Predictions of a model fitted to DFT for materials that may not exist (not simulated directly)

At the ML-r2SCAN+U level, cubic radium uranium bismuth oxide (Ra2UBiO6) in Fm-3m, No. 225 shows an electron effective mass of 4.1 m₀.
At the ML-HSE06 level, triclinic strontium lanthanum indium chloride (Sr2LaIn2Cl9) in P1, No. 1 shows an estimated bandgap energy of 4.21 eV.
According to ML-r2SCAN, quasi-harmonic to first order, monoclinic Ta5Al5IrOs intermetallic in C2/m, No. 12 has an αV/3 at 300 K (r2SCAN) of 6.6 ppm/°C.
According to ML-r²SCAN, triclinic calcium nickel oxide (CaNi3O4) in P-1, No. 2 has an effective mass of a hole (m*h) of 2.32 m₀.
According to ML-r²SCAN, amorphous (Al2O3)0.293(ZrO2)0.427(HfO2)0.24(Y2O3)0.04 (remark: a learned potential made the glass) has a total dielectric constant (electronic + ionic) of 16.1.
At the ML-r2SCAN+rVV10 level, non-crystalline P/Al-doped SiO2 (12 cation % P and 4 cation % Al) (remark: a learned potential made the glass) shows an elastic modulus (E) of 65 GPa.
At the ML-r2SCAN+rVV10 level, Mg3Rh2Ni2CdTe4 in P-4m2 shows an estimated bandgap energy of 0.00 eV.
At the ML-r²SCAN level, monoclinic tantalum cobalt silicide (TaCoSi) in P21/m, No. 11 shows a room-temperature resistivity of 53 micro-ohm cm.
According to ML-HSE06 on a learned potential's paths, aluminum vacancy migration in orthorhombic Al2 Ge1 O4 in Pnma, No. 62 (ion charge: 2, path: the easiest) has a migration energy of 1.54 eV.
At the ML-r²SCAN level, orthorhombic strontium platinum germanide (Sr3Pt4Ge4) in Cmcm, No. 63 (remark: without LO-TO splitting) shows a highest optical phonon frequency at Γ of 245 1/cm.
At the ML-r²SCAN level, amorphous Ta48Te52 (remark: a learned potential made the glass) shows a total dielectric constant (electronic + ionic) of 19.9.
At the ML-r²SCAN level, amorphous (Al2O3)0.388(La2O3)0.267(SiO2)0.276(Sc2O3)0.069 (remark: a learned potential made the glass) shows a ΔEf of -3.36 eV atom⁻¹.
According to an ML model of a dielectric-dependent hybrid with spin–orbit coupling, a CaZrO3/BaTiO3 heterostructure on a (001) BaTiO3 substrate (remark: this method failed a lab check) has a conduction band offset (BaTiO3 relative to CaZrO3) of -2.22 eV.
At the ML-r²SCAN level, triclinic strontium magnesium pyrophosphate in P-1, No. 2 (remark: without LO-TO splitting) shows a highest optical phonon frequency at Γ of 1199 1/cm.
At the ML-r2SCAN+rVV10 level, 1L-MoS2 contacted by TiS2 shows an energy per unit area to separate the interface into unrelaxed slabs of 0.28 J m-2.
At the ML-r2SCAN+rVV10 level, monoclinic Ba1 Mg1 Se4 Si1 in P21/m, No. 11 shows an E_form of -1.36 eV atom⁻¹.
According to ML-DD-RSH-CAM, N_C in triclinic C8H10N4O5 in P-1, No. 2 (remark: further charges may be stable) has a (+/0) level relative to the valence band maximum of 1.91 eV.
At the ML-HSE06 with spin–orbit coupling level, a Hg0.125Cd0.875S0.5625Te0.4375/Al0.5625Ga0.4375Sb heterostructure on a (110) GaSb substrate (remark: this method failed a lab check) shows a conduction band offset (Al0.5625Ga0.4375Sb relative to Hg0.125Cd0.875S0.5625Te0.4375) of 1.03 eV.
According to ML-GW (G₀W₀@r2SCAN), monoclinic thallium strontium silver oxide (TlSr16Ag15O24) in Cm, No. 8 has an estimated bandgap energy of 2.99 eV.
At the ML-r2SCAN+U, with HSE06's ε∞ level, rhombohedral zirconium molybdenum oxide (ZrMoO4) in R3, No. 146 shows a total (electronic + ionic) dielectric constant of 24.4.
At the ML-r²SCAN level, hexagonal C2 Ga1 P1 Ti4 in P-6m2, No. 187 shows an ωp of 3.54 eV.
At the ML-r2SCAN0 level, monoclinic Ag3 Eu2 In1 O32 P8 Zn6 in P21, No. 4 shows a total (electronic + ionic) dielectric constant of 9.5.
At the ML-r2SCAN with hybrid band edges level, amorphous Y0.6Mg0.4O1.3 in contact with 4H-SiC (remark: a learned potential made the glass; this method failed a lab check) shows a conduction band offset (Y0.6Mg0.4O1.3 relative to 4H-SiC) of 0.00 eV.
At the ML-r²SCAN level, triclinic Al6 Fe27 Ga8 Nb3 W2 in P-1, No. 2 shows an ωp of 2.12 eV.
At the ML-r²SCAN level, rhombohedral Al1 B3 Ba3 O9 in R-3, No. 148 shows an effective mass of a hole (m*h) of 9.4 m₀.
According to ML-r2SCAN+U, monoclinic Co1 In3 O16 V4 in Pm, No. 6 has an effective mass of a hole (m*h) of 5.4 m₀.
At the ML-r2SCAN+rVV10 level, orthorhombic aluminum vanadium technetium telluride (Al6VTcTe13) in Pnma, No. 62 shows an estimated bandgap energy of 0.45 eV.
According to ML-LDA, the (001) surface of GaCu8Te3Rh2 in P4mm has an E_surf of 0.29 J m-2.
At the ML-r2SCANh level, monoclinic As10 Cs2 Na2 P2 Si11 Sn1 in Pm, No. 6 shows an estimated bandgap energy of 2.07 eV.
According to ML-r²SCAN, orthorhombic Ge7 P10 in Fdd2, No. 43 has an electron effective mass of 0.74 m₀.
According to ML-r2SCAN+rVV10, hexagonal NbN(10-10) on an orthorhombic Sb2S3(100) substrate (remark: this method failed a lab check) has a work of separation of 0.32 J m-2.
At the ML-r2SCAN+rVV10 with HSE06 band edges level, Fm-3m Xe(111) on P63/mmc WSe2(0001), fit 2 shows a valence band offset (Xe relative to WSe2) of -3.02 eV.